Al2 Ga1 P8 Sc1 [No. 11], Sc-site vacancy (VSc) by ML-HSE (remark: further charges may be stable) → acceptor ionization energy (0/-1) 0.25 eV